Compound	Symmetry	Theory	Onset of direct absorption at 10 per μm [eV]
Eu3AuO6	P-1	ML-r2SCAN shifted to the HSE06 gap	2.9
orthorhombic Li₄KCsSb₂	Pmm2	ML-r2SCAN+rVV10 shifted to the HSE06 gap	2.6
trigonal AlGeS₃	P3̄1m	ML-r2SCAN+rVV10 shifted to the HSE06 gap	3.7
monoclinic C₅H₈BrN₃	P2₁/c	ML-r2SCAN+rVV10 shifted to the HSE06 gap	4.6
monoclinic Be₁₂K₂Te₁₀Se₃	P2₁/c	ML-r2SCAN+rVV10 shifted to the HSE06 gap	3.9
rhombohedral PuTlBr₆	R3̄	ML-r2SCAN shifted to the HSE06 gap+SOC	1.7
monoclinic ErCl₃O₉	P2₁/c	ML-r2SCAN+rVV10 shifted to the HSE06 gap	6.7
rhombohedral bismuth indate	R3c	ML-r2SCAN shifted to the HSE06 gap+SOC	3.9
orthorhombic VCsSe₂S	C222₁	ML-r2SCAN+rVV10 shifted to the HSE06 gap	1.5
orthorhombic TlEu₂NaBr₆	Cmmm	ML-r2SCAN+rVV10 shifted to the HSE06 gap	4.4
cubic CePbBa₂O₆	Fm3̄m	ML-r2SCAN shifted to the HSE06 gap	4.3
monoclinic In₂Sr₃P₄	C2/c	ML-r2SCAN shifted to the HSE06 gap	2.6